Estimated by a model fitted to DFT

formula; method; remark; work of separation [J/m²]
rhombohedral Ca2PI(10-14) with an orthorhombic ScGe(111) overlayer; ML-r2SCAN+rVV10; this method failed a lab check: work of separation; 0.89
cubic KBr(110) with a rhombohedral GaBO3(10-11) overlayer; ML-r2SCAN+rVV10; -; 0.44